Machine-learning estimates for known or invented materials (not first-principles results):

At the ML-HSE06 hybrid DFT level, Ca3In2O6 (space group P2_1, #4) shows an estimated E_gap of 3.70 eV.
According to ML-HSE06 hybrid DFT, KRb2V3O9 (space group P2_12_12_1, #19) has an estimated E_gap of 4.78 eV.
According to ML-HSE06 hybrid DFT, C10H14ZnN8O2 (space group P-1) has an estimated E_gap of 5.51 eV.
According to ML-HSE06 hybrid DFT, Sr2GeO4 (space group Pnma, #62) has an estimated E_gap of 5.25 eV.